# Predictions of a model fitted to DFT (not first-principles results)

We ran ML-r2SCAN+rVV10 with HSE06 band edges on a B2 HoRh(110)/trigonal SrZn2As2(0001) stack (remark: this method failed a lab check; 4f levels left out) and found that its φ_Bn is 0.49 eV.
When a tetragonal CuMnAs(100)/cubic RbAu(110) stack is calculated with ML-r2SCAN+rVV10 with HSE06 band edges (remark: this method failed a lab check), the φ_Bn is -0.13 eV.
When I4/mmm MoSi2(001) on P-3m1 SrMg2As2(10-11) is calculated with ML-r2SCAN+rVV10 with HSE06 band edges (remark: this method failed a lab check), the φ_Bn is 0.93 eV.
We ran ML-r2SCAN+rVV10 with HSE06 band edges on a hexagonal Re(0001)/cubic ZnS(110) stack (remark: this method failed a lab check) and found that its φ_Bn is 0.83 eV.
When a β′-TaRu(101)/zinc-blende AlSb(100) stack is calculated with ML-r2SCAN+rVV10 with HSE06 band edges (remark: this method failed a lab check), the φ_Bn is 1.11 eV.
We ran ML-r2SCAN+rVV10 with HSE06 band edges on Fm-3m Al(100) on R3c Ag3AsS3(11-20) (remark: this method failed a lab check) and found that its φ_Bn is 1.06 eV.
When Pm-3m FeNi3(111) on Cmc21 Si2N2O(100) is calculated with ML-r2SCAN+rVV10 with HSE06 band edges (remark: this method failed a lab check), the φ_Bn is 4.10 eV.
When a rhombohedral Y2C(0001)/fluorite ThO2(111) stack is calculated with ML-r2SCAN+rVV10 with HSE06 band edges (remark: this method failed a lab check), the φ_Bn is 1.11 eV.